Estimated by a model fitted to DFT

θ-Al2O3, N_O-Be_i complex
functional: surrogate HSE06
defect-pair binding energy for N_O(-1) + Be_i(0) → N_O–Be_i(-1): 0.33 eV

InGaZnO4 (space group P2/m), Na on In's site next to interstitial F, an ordered alloy
functional: surrogate HSE06
charge-conserving binding energy for Na_In(-2) + F_i(-1) → Na_In–F_i(-3): -0.31 eV

ZnO (space group P63mc), Ge_Zn–V_Zn pair carrying total charge 0, wurtzite
functional: surrogate HSE06
migration barrier: 1.79 eV

wurtzite BeO, C occupying one O site adjacent to H at an interstitial site
functional: estimated HSE06
binding energy (positive if they attract) (C_O(+4) + H_i(+1) → C_O–H_i(+5)): -1.91 eV

polar orthorhombic HfO2, Ag_Hf-Zr_Hf complex
functional: ML-predicted HSE06
remark: shallow levels aren't counted
+1/0 level, VBM-referenced: 0.59 eV

monoclinic ZrO2 (space group P21/c), Y on Zr's site next to interstitial K
functional: estimated HSE06
remark: shallow levels aren't counted
+1/0 level relative to the VBM: 0.35 eV

β-Si3N4, Y occupying one Si site directly beside C substituting for N
functional: estimated HSE06
binding energy of the +1 complex: 0.86 eV

4H-SiC, interstitial Fe next to a substitutional vanadium impurity at the Si site
functional: estimated HSE06
remark: shallow levels aren't counted
(+2/+1) CTL below the CBM: 2.69 eV

In2O3, Ag atom at an interstitial site in charge state +2, bixbyite
functional: ML-predicted HSE06
diffusion barrier: 0.82 eV

zinc-blende GaAs, C-on-As substitution in the first coordination shell of F substituting for As
functional: ML-estimated HSE06
remark: shallow levels aren't counted
energy of the 0/-1 transition above the valence band top: 0.96 eV

hexagonal La2O3, La_i interstitial beside carbon substituting for lanthanum
functional: estimated HSE06
neutral-state association energy: 5.5 eV

TiO2, interstitially diffusing P, q = +1, anatase
functional: ML-estimated HSE06
migration barrier: 1.55 eV

zircon, ZrSiO4, C on O's site next to La on Si's site
functional: ML-estimated HSE06
defect-pair binding energy for C_O(+2) + La_Si(-1) → C_O–La_Si(+1): 2.78 eV

bixbyite Sc2O3, N substituting for O next to Na substituting for Sc
functional: ML-HSE06
fixed-charge binding energy (q = -3): -0.84 eV

silicon, one Te atom in place of a host Si atom in the first coordination shell of Sc occupying one Si site
functional: ML-HSE06
binding energy of the complex formed via Sc_Si(-1) + Te_Si(+1) → Sc_Si–Te_Si(0): 1.2 eV

HfSiO4 (space group I41/amd), In on the Hf site next to La on the Hf site
functional: ML-predicted HSE06
remark: shallow levels aren't counted
CBM-referenced depth of ε(0/-1): 6.57 eV

zinc-blende InP (space group F-43m), nearest-neighbour configuration of C at a site normally held by P and Fe occupying one In site
functional: ML-HSE06
energy gain upon C_P(-1) + Fe_In(0) → C_P–Fe_In(-1): 0.04 eV

zinc-blende SiGe (space group F-43m), single Si interstitial adjacent to the Mn interstitial, an ordered alloy
functional: ML-HSE06
remark: shallow levels aren't counted
+2/+1 transition level relative to the CBM (downward): 1.06 eV

germanium, Ni_i defect adjacent to S on the Ge sublattice
functional: ML-HSE06
remark: shallow levels aren't counted
location of ε(+2/+1) above the valence band edge: 0.13 eV

rhombohedral LiTaO3, Na in interstitial configuration in the +1 charge state
functional: ML-r2SCAN
activation energy for migration: 1.32 eV

β-Ga2O3 (space group C2/m), La substituting for Ga with the Si-on-Ga substitution as its nearest neighbour
functional: ML-predicted HSE06
remark: shallow levels aren't counted
(+2/+1) level measured from the valence band maximum: 0.33 eV

C (space group Fd-3m), As on C's site next to Ru on C's site
functional: ML-estimated HSE06
remark: shallow levels aren't counted
ε(+1/0) − E_V: 2.65 eV

rhombohedral LaAlO3, Ca on Al's site next to interstitial C
functional: estimated HSE06
binding energy (positive if they attract) (Ca_Al(-1) + C_i(+4) → Ca_Al–C_i(+3)): 1.21 eV

bulk 2H-MoS2, Ag_Mo-Ti_Mo complex
functional: ML-HSE06
remark: shallow levels aren't counted
thermodynamic charge transition level (-1/-2) from the valence band: 0.76 eV